ML estimates for materials that may not exist.

ML-HSE06 hybrid DFT predicts that In6TcS12 in R-3 has an ε_∞ of 9.0. ML-HSE06 hybrid DFT predicts that F substituting for O (F_{O}) in dysprosium(III) iodate (Dy(IO3)3) in P21/c, no. 14 (remark: further charges may be stable; 4f levels left out) has a trap level E_t − E_v (+1/0) of 2.61 eV.